# Neural-network predictions for real and hypothetical materials

At the ML-r²SCAN level, Hf$_{6}$PtP$_{2}$ [P$\bar{6}$2m, no. 189] shows a bulk elastic modulus of 158 GPa.